Estimated by a model fitted to DFT

| crystal | method | remark | result |
|---|---|---|---|
| β-Mo₂N(001) deposited on trigonal SrMg₂Sb₂(0001) | ML-r2SCAN+rVV10 | this method failed a lab check: work of separation | separation work 1.36 J m⁻² |
| cubic CeO₂(111) deposited on scheelite-type CaZnF₄(112) | ML-r2SCAN+rVV10 | - | separation work 1.4 J m⁻² |
| tetragonal Zr₂Si(101) deposited on pyroxene-type BiGaO₃(001) | ML-r2SCAN+rVV10 | this method failed a lab check: work of separation | separation work 2.32 J m⁻² |
| CsCl-type NdCd(110) deposited on tetragonal BaTiO₃(100) | ML-r2SCAN+rVV10 | this method failed a lab check: work of separation | separation work 2.43 J m⁻² |
| bcc Mo(110) deposited on cubic LaTe(100) | ML-r2SCAN+rVV10 | - | separation work 1.97 J m⁻² |
| cementite-type Cr₃C(011) deposited on cubic Cu₃NbS₄(100) | ML-r2SCAN+rVV10 | this method failed a lab check: work of separation | separation work 2.56 J m⁻² |
| La(001) on Ta-ended TaN(0001) (tungsten carbide structure) | ML-r2SCAN+rVV10 | this method has passed no lab check, and failed one on pairs that react | ideal work of separation (W_sep) 2.98 J m⁻² |
| Pt3Sn(111) on O-ended PtCoO2(0001) (delafossite structure) | ML-r2SCAN+rVV10 | this method has passed no lab check, and failed one on pairs that react | ideal work of separation (W_sep) 2.72 J m⁻² |
| Ta(110) bonded to ilmenite-type MgTiO₃(0001) | ML-r2SCAN+rVV10 | this method failed a lab check: a work of adhesion's change between two substrates | ideal work of separation (W_sep) 1.85 J m⁻² |
| tetragonal Ta₂Si(112) deposited on tetragonal CoSn₂(101) | ML-r2SCAN+rVV10 | - | separation work 2.84 J m⁻² |
| rutile RuO₂(100) deposited on chalcopyrite AgGaTe₂(101) | ML-r2SCAN+rVV10 | this method failed a lab check: work of separation | separation work 0.95 J m⁻² |
| tetragonal Zr₂Si(101) deposited on C15 LuIr₂(100) | ML-r2SCAN+rVV10 | - | separation work 4.59 J m⁻² |